Surrogate-model predictions

{"compound": "silicon", "system": "1NN complex of an interstitial Co atom with the Si vacancy", "method": "surrogate HSE06", "energy gain upon v_Si(-2) + Co_i(0) → v_Si–Co_i(-2) [eV]": 2.01}